Machine-learning estimates, not calculations

{"formula": "Fm-3m HfB12(110) on R-3m RbHoSe2(10-14)", "xc": "surrogate r2SCAN+rVV10", "remark": "this method failed a lab check: work of separation", "interface separation energy [J/m2]": 1.31}
{"formula": "Ba₃In₂O₆(001) covered by zirconium carbide (100)", "xc": "surrogate r2SCAN+rVV10", "remark": "this method failed a lab check: work of separation", "interface separation energy [J/m2]": 0.96}
{"formula": "gallium arsenide (100) covered by AgIn₅Se₈(001)", "xc": "surrogate r2SCAN+rVV10", "interface separation energy [J/m2]": 1.04}
{"formula": "cadmium uranate (010) covered by HoTl(110)", "xc": "surrogate r2SCAN+rVV10", "remark": "this method failed a lab check: work of separation", "interface separation energy [J/m2]": 2.52}
{"formula": "I4/mcm Ba3SiO5(112) on Fm-3m Li2Se(110)", "xc": "surrogate r2SCAN+rVV10", "interface separation energy [J/m2]": 0.49}
{"formula": "P63/mmc Cd(10-11) on F-43m GaSb(110)", "xc": "surrogate r2SCAN+rVV10", "remark": "this method failed a lab check: work of separation", "interface separation energy [J/m2]": 0.99}
{"formula": "nickel monoaluminide (110) on C54-type titanium disilicide (010)", "xc": "surrogate r2SCAN+rVV10", "remark": "this method has passed no lab check, and failed one on pairs that react", "work of interfacial separation per unit area [J/m2]": 2.83}
{"formula": "actinium(100) covered by TiAlN₂(110) [rock salt (100)]", "xc": "surrogate r2SCAN+rVV10", "interface separation energy [J/m2]": 1.42}
{"formula": "silver oxide (110) covered by platinum(111)", "xc": "surrogate r2SCAN+rVV10", "remark": "this method failed a lab check: work of separation", "interface separation energy [J/m2]": 2.15}
{"formula": "magnesium bismuthate (101) covered by tin tungstate (010)", "xc": "surrogate r2SCAN+rVV10", "interface separation energy [J/m2]": 2.5}
{"formula": "calcium(111) on molybdenum mononitride (0001)", "xc": "surrogate r2SCAN+rVV10", "remark": "this method has passed no lab check, and failed one on pairs that react", "work of interfacial separation per unit area [J/m2]": 3.47}
{"formula": "scandium monoselenide (100) covered by vanadium diboride (101̄2)", "xc": "surrogate r2SCAN+rVV10", "interface separation energy [J/m2]": 2.14}
{"formula": "P6422 TaSi2(10-10) on P4/mcc NbTe4(100)", "xc": "surrogate r2SCAN+rVV10", "interface separation energy [J/m2]": 1.54}
{"formula": "P-3m1 Ta2C(0001) on P-4m2 Ga2AsP(100) [zincblende (110)]", "xc": "surrogate r2SCAN+rVV10", "remark": "this method failed a lab check: work of separation", "interface separation energy [J/m2]": 3.19}
{"formula": "neodymium scandate (101) covered by tetragonal yttrium disilicide (001)", "xc": "surrogate r2SCAN+rVV10", "remark": "this method failed a lab check: work of separation", "interface separation energy [J/m2]": 1.45}
{"formula": "cubic carbon(110) covered by Cu₃Au(110)", "xc": "surrogate r2SCAN+rVV10", "remark": "this method failed a lab check: work of separation", "interface separation energy [J/m2]": 3.45}
{"formula": "TiAlN₂(110) [rock salt (100)] covered by tantalum carbide (100)", "xc": "surrogate r2SCAN+rVV10", "interface separation energy [J/m2]": 1.27}
{"formula": "indium monosulfide (100) covered by NiMnSb(110)", "xc": "surrogate r2SCAN+rVV10", "remark": "this method failed a lab check: work of separation", "interface separation energy [J/m2]": 1.3}
{"formula": "barium hexafluorosilicate (101̄0) covered by platinum(100)", "xc": "surrogate r2SCAN+rVV10", "remark": "this method failed a lab check: work of separation", "interface separation energy [J/m2]": 0.3}
{"formula": "P41212 Ti5Si4(100) on R-3m Bi(0001)", "xc": "surrogate r2SCAN+rVV10", "interface separation energy [J/m2]": 1.42}
{"formula": "Cccm SrGa2Te4(010) on Fm-3m HgF2(111)", "xc": "surrogate r2SCAN+rVV10", "interface separation energy [J/m2]": 1}
{"formula": "P-6m2 MoP(0001) on Pnma SrZnO2(100)", "xc": "surrogate r2SCAN+rVV10", "remark": "this method failed a lab check: work of separation", "interface separation energy [J/m2]": 2.05}
{"formula": "C2/m Nb6C5(110) on P21/m TaSe3(10-1)", "xc": "surrogate r2SCAN+rVV10", "interface separation energy [J/m2]": 1.77}
{"formula": "cerium(111) on Hf-terminated strontium hafnate (010)", "xc": "surrogate r2SCAN+rVV10", "remark": "this method failed a lab check: a work of adhesion's change between two substrates", "work of interfacial separation per unit area [J/m2]": 1.78}
{"formula": "niobium pentoxide (100) covered by tantalum ditelluride (201̄)", "xc": "surrogate r2SCAN+rVV10", "remark": "this method failed a lab check: work of separation", "interface separation energy [J/m2]": 0.31}
{"formula": "zinc fluoride (110) covered by dihafnium sulfide (101̄2)", "xc": "surrogate r2SCAN+rVV10", "remark": "this method failed a lab check: work of separation", "interface separation energy [J/m2]": 2.34}
{"formula": "6H silicon carbide (101̄0) covered by AlGaN₂(010) [wurtzite (10-10)]", "xc": "surrogate r2SCAN+rVV10", "interface separation energy [J/m2]": 4.54}
{"formula": "calcium oxide (100) covered by CaTi₂O₄(001)", "xc": "surrogate r2SCAN+rVV10", "remark": "this method failed a lab check: work of separation", "interface separation energy [J/m2]": 0.93}
{"formula": "BaCu₂Se₂(101) covered by lithium iodide (111)", "xc": "surrogate r2SCAN+rVV10", "interface separation energy [J/m2]": 0.85}
{"formula": "indium monosulfide (010) covered by tetragonal barium titanate (210)", "xc": "surrogate r2SCAN+rVV10", "interface separation energy [J/m2]": 1.18}
{"formula": "ruthenium aluminide (110) on divanadium carbide (111)", "xc": "surrogate r2SCAN+rVV10", "remark": "this method has passed no lab check, and failed one on pairs that react", "work of interfacial separation per unit area [J/m2]": 3.94}
{"formula": "Fdd2 Y3Ge5(001) on Pm-3m TmMg(110)", "xc": "surrogate r2SCAN+rVV10", "interface separation energy [J/m2]": 2.33}